A fitted model's guesses for known or invented materials (not first-principles results):

ML-r2SCAN+rVV10 predicts that indium tantalum gallium tin oxide glass (In0.54Ta0.18Ga0.17Sn0.11O1.735) (remark: a learned potential made the glass) has an E of 109 GPa.
ML-r2SCAN meta-GGA predicts that Fe-Ga-P glass (35 at.% Ga and 14 at.% P, balance Fe) (remark: a learned potential made the glass; the modulus is about 15% above a fully relaxed glass's) has an E of 117 GPa.
ML-r2SCAN+rVV10 gives aluminum indium barium oxide glass (Al0.56In0.35Ba0.09O1.455) (remark: a learned potential made the glass) an E of 109 GPa.
ML-r2SCAN+rVV10 gives amorphous As52Ga24Se24 (remark: a learned potential made the glass) an E of 38.8 GPa.
ML-r2SCAN+rVV10 predicts that amorphous Sn53Ta47 oxide (remark: a learned potential made the glass) has an E of 110 GPa.
ML-r2SCAN+rVV10 predicts that tantalum hafnium titanium oxide glass (Ta0.6Hf0.34Ti0.06O2.3) (remark: a learned potential made the glass) has an E of 107 GPa.
ML-r2SCAN+rVV10 predicts that Te-doped SiO2 glass (14 cation % Te) (remark: a learned potential made the glass) has an E of 61 GPa.
ML-r2SCAN meta-GGA gives amorphous Fe60B22Co18 (remark: a learned potential made the glass; the modulus is about 15% above a fully relaxed glass's) an E of 183 GPa.
ML-r2SCAN+rVV10 predicts that Si0.791B0.154C0.055:H glass (9 at.% H, 1.953 g/cm3) (remark: a learned potential made the glass) has an E of 88 GPa.
ML-r2SCAN+rVV10 predicts that amorphous B41Si34Ca25 oxide (remark: a learned potential made the glass) has an E of 57 GPa.
ML-r2SCAN+rVV10 predicts that titanium aluminum germanium oxide glass (Ti0.53Al0.33Ge0.14O1.835) (remark: a learned potential made the glass) has an E of 124 GPa.
ML-r2SCAN+rVV10 gives hafnium niobium gallium oxide glass (Hf0.73Nb0.14Ga0.13O2.005) (remark: a learned potential made the glass) an E of 136 GPa.